Machine-learning estimates, not calculations

crystal, functional, interface separation energy [J/m2]
3R-CuCrO₂(11̄02) grown on sulvanite-type Cu₃TaTe₄(100), estimated r²SCAN+rVV10, 0.72
P6/mmm AlB2(10-12) on Fd-3m Ti2C(110), estimated r²SCAN+rVV10, 4.18